At the ML-r²SCAN+rVV10 shifted to the HSE06 gap level, C8H14PdN4O6 (P21/c) shows a photon energy at which the direct absorption coefficient reaches 1 μm⁻¹ of 4.48 eV.
At the ML-r²SCAN shifted to the HSE06 gap level, Y2In6Sb2Te3Se18 (P-1, triclinic) shows a photon energy at which the direct absorption coefficient reaches 1 μm⁻¹ of 1.74 eV.
At the ML-r²SCAN+rVV10 shifted to the HSE06 gap level, KScGeTe3 (P21/m) shows a photon energy at which the direct absorption coefficient reaches 1 μm⁻¹ of 1.33 eV.
At the ML-r²SCAN+rVV10 shifted to the HSE06 gap level, Mg15CuTe8As7 (I4cm, tetragonal) shows a photon energy at which the direct absorption coefficient reaches 1 μm⁻¹ of 1.68 eV.
According to ML-r²SCAN shifted to the HSE06 gap, Rb2MgCa(BO3)2 (Pbcm, orthorhombic) has a photon energy at which the direct absorption coefficient reaches 1 μm⁻¹ of 6.50 eV.
According to ML-r²SCAN shifted to the HSE06 gap, Ba9Cu2Zn4O14 (C2/m, monoclinic) has a photon energy at which the direct absorption coefficient reaches 1 μm⁻¹ of 3.73 eV.
At the ML-r²SCAN shifted to the HSE06 gap level, Ge2SeO6 (P212121, orthorhombic) shows a photon energy at which the direct absorption coefficient reaches 1 μm⁻¹ of 5.15 eV.
According to ML-r²SCAN shifted to the HSE06 gap, LiPaAs2 (R-3m) has a photon energy at which the direct absorption coefficient reaches 1 μm⁻¹ of 1.66 eV.
According to ML-r²SCAN shifted to the HSE06 gap, Rb2BeSiO4 (Pc) has a photon energy at which the direct absorption coefficient reaches 1 μm⁻¹ of 7.03 eV.
According to ML-r²SCAN+rVV10 shifted to the HSE06 gap, C12H22Ga2Y2 (P-1, triclinic) has a photon energy at which the direct absorption coefficient reaches 1 μm⁻¹ of 4.56 eV.
At the ML-r²SCAN+rVV10 shifted to the HSE06 gap level, K4Ce3NpS8 (R-3m, rhombohedral) shows a photon energy at which the direct absorption coefficient reaches 1 μm⁻¹ of 2.30 eV.
According to ML-r²SCAN+rVV10 shifted to the HSE06 gap, Na5ClF4 (C2/m, monoclinic) has a photon energy at which the direct absorption coefficient reaches 1 μm⁻¹ of 7.18 eV.
At the ML-r²SCAN+U+rVV10 shifted to the HSE06 gap level, SnMnCl6 (C2, monoclinic) shows a photon energy at which the direct absorption coefficient reaches 1 μm⁻¹ of 3.51 eV.
At the ML-r²SCAN+U shifted to the HSE06 gap level, RbMoBr4 (C2/c, monoclinic) shows a photon energy at which the direct absorption coefficient reaches 1 μm⁻¹ of 3.23 eV.
According to ML-r²SCAN+rVV10 shifted to the HSE06 gap, BaAl2Se4 (Cccm, orthorhombic) has a photon energy at which the direct absorption coefficient reaches 1 μm⁻¹ of 4.39 eV.
At the ML-r²SCAN shifted to the HSE06 gap level, YbBaO2Cl (P21/m, monoclinic) shows a photon energy at which the direct absorption coefficient reaches 1 μm⁻¹ of 4.68 eV.
At the ML-r²SCAN shifted to the HSE06 gap level, Ca3Ge4 (P63/m, hexagonal) shows a photon energy at which the direct absorption coefficient reaches 1 μm⁻¹ of 0.96 eV.
At the ML-r²SCAN shifted to the HSE06 gap level, Ag2CoGaS4 (I-4, tetragonal) shows a photon energy at which the direct absorption coefficient reaches 1 μm⁻¹ of 1.86 eV.
At the ML-r²SCAN+rVV10 shifted to the HSE06 gap level, C17H13N3O (P-1) shows a photon energy at which the direct absorption coefficient reaches 1 μm⁻¹ of 3.60 eV.
According to ML-r²SCAN+rVV10 shifted to the HSE06 gap, NaTlAg2S2 (P-3m1) has a photon energy at which the direct absorption coefficient reaches 1 μm⁻¹ of 1.55 eV.
According to ML-r²SCAN+rVV10 shifted to the HSE06 gap, C3H7N4Cl (C2/c, monoclinic) has a photon energy at which the direct absorption coefficient reaches 1 μm⁻¹ of 5.53 eV.
According to ML-r²SCAN+rVV10 shifted to the HSE06 gap, RbGa3Te4 (P2/m) has a photon energy at which the direct absorption coefficient reaches 1 μm⁻¹ of 1.86 eV.
According to ML-r²SCAN+rVV10 shifted to the HSE06 gap, C6Sc9Br5O4 (P-1, triclinic) has a photon energy at which the direct absorption coefficient reaches 1 μm⁻¹ of 1.48 eV.
At the ML-r²SCAN+rVV10 shifted to the HSE06 gap level, C12H18ZnN10O10P2 (P-1, triclinic) shows a photon energy at which the direct absorption coefficient reaches 1 μm⁻¹ of 4.48 eV.
According to ML-r²SCAN+rVV10 shifted to the HSE06 gap, Ca14Sn3As15 (P21/c, monoclinic) has a photon energy at which the direct absorption coefficient reaches 1 μm⁻¹ of 1.05 eV.
At the ML-r²SCAN+rVV10 shifted to the HSE06 gap level, FeSnCl3 (R-3, rhombohedral) shows a photon energy at which the direct absorption coefficient reaches 1 μm⁻¹ of 3.05 eV.
According to ML-r²SCAN+rVV10 shifted to the HSE06 gap, Te14H6Ag2N2NiO10 (P-1, triclinic) has a photon energy at which the direct absorption coefficient reaches 1 μm⁻¹ of 2.06 eV.
According to ML-r²SCAN shifted to the HSE06 gap, Sr3V4ZnCo4O20 (P-1) has a photon energy at which the direct absorption coefficient reaches 1 μm⁻¹ of 3.16 eV.
According to ML-r²SCAN+rVV10 shifted to the HSE06 gap, LiNd2Ag3Te5 (Cmcm, orthorhombic) has a photon energy at which the direct absorption coefficient reaches 1 μm⁻¹ of 1.79 eV.
At the ML-r²SCAN+rVV10 shifted to the HSE06 gap level, Cs3NaAg2As2 (Pm, monoclinic) shows a photon energy at which the direct absorption coefficient reaches 1 μm⁻¹ of 1.74 eV.
At the ML-r²SCAN+rVV10 shifted to the HSE06 gap level, Bi2MnS4 (R-3m, rhombohedral) shows a photon energy at which the direct absorption coefficient reaches 1 μm⁻¹ of 1.91 eV.
According to ML-r²SCAN shifted to the HSE06 gap, Rb2BaOsO6 (R-3, rhombohedral) has a photon energy at which the direct absorption coefficient reaches 1 μm⁻¹ of 2.61 eV.